Estimates for ideal, clean interfaces

[ML-predicted r2SCAN+rVV10] Pnma NiGe(011) on R3m KBrO3(11-20) (remark: this method failed a lab check: work of separation): work of separation = 1.04 J/m2
[ML-predicted r2SCAN+rVV10] Pd7Se4 (010) with a SrSn (010) overlayer: work of separation = 1.92 J/m2
[ML-predicted r2SCAN+rVV10] Ru (10-10) with a CoSn2 (101) overlayer: work of separation = 3.28 J/m2
[ML-predicted r2SCAN+rVV10] Fd-3m LuIr2(100) on Fd-3m LiZn(111): work of separation = 2.94 J/m2
[ML-predicted r2SCAN+rVV10] Cu2SiSe3 (010) with a LaPt2 (110) overlayer (remark: this method failed a lab check: work of separation): work of separation = 2.13 J/m2
[ML-predicted r2SCAN+rVV10] La2BiO2 (101) with a WC (10-10) overlayer: work of separation = 1.58 J/m2
[ML-predicted r2SCAN+rVV10] Pb (100) with a Ta2Ni (101) overlayer: work of separation = 2.56 J/m2
[ML-predicted r2SCAN+rVV10] SrAs (10-10) with a RbLuSe2 (10-14) overlayer: work of separation = 0.63 J/m2